## Ti₃AlC(100) (Pm-3m)/AlF₃(10-14) (R-3c) Schottky contact
ML-r2SCAN+rVV10 with HSE06 band edges results
remark: this method failed a lab check
Schottky barrier Φn: 3.01 eV